1. NaCrScSbO6 (Cm), (201) surface: ML-r2SCAN meta-GGA surface energy γ 1.17 J m⁻²